## Rh3PtGa2 in Pmc21
ML-r²SCAN results
ε″ (interband, 5 eV): 6.93